# Approximate values from a learned model for possibly hypothetical materials (not first-principles results)

Calculations on monoclinic Nb2Se3 (10-1)/tetragonal BiOF (001) with ML-r2SCAN+rVV10 with HSE06 band edges (remark: this method failed a lab check) yield a ΦBn of 0.89 eV.